Crystal & Space group & Method & Linear-in-k valence-band spin-splitting parameter [eV Å] \\
\hline
K2Mg4TlBr3Cl8 & C2/m & ML-r2SCAN + SOC & 0.000 \\
monoclinic Sn4(N2O4)(PO4)2 & P2_1/c & ML-r2SCAN + SOC & 0.000 \\
triclinic Y4Fe2SnO10F4 & P-1 & ML-r2SCAN + SOC & 0.000 \\
tetragonal FrRbH2 & P4/nmm & ML-r2SCAN + SOC & 0.000 \\
triclinic C4F3Cl3N2 & P-1 & ML-r2SCAN + SOC & 0.000 \\
BaAuTeF & P4/nmm & ML-r2SCAN + SOC & 0.000 \\
tetragonal ordered Sr0.5Ca0.5O2 & P4/mmm & ML-r2SCAN + SOC & 0.000 \\
monoclinic Na3BAs2 & C2/c & ML-r2SCAN + SOC & 0.000 \\
Fr3Zn2F7 & I4/mmm & ML-r2SCAN + SOC & 0.000 \\
monoclinic MgGaO(PO4) & P2_1/c & ML-r2SCAN + SOC & 0.000 \\
monoclinic TlLaSiS4 & P2_1 & ML-r2SCAN + SOC & 0.100 \\
triclinic Na5La15Mo4Pb3O35 & P-1 & ML-r2SCAN + SOC & 0.000 \\
cubic Zn2SiO4 & Fd-3m & ML-r2SCAN + SOC & 0.000 \\
orthorhombic PaNbRh2O8 & Imma & ML-r2SCAN + SOC & 0.000 \\
C12H12N10O10W2Zn & P-1 & ML-r2SCAN + SOC & 0.000 \\
orthorhombic ordered Sr0.5Ca0.5MgO2 & Cmmm & ML-r2SCAN + SOC & 0.000 \\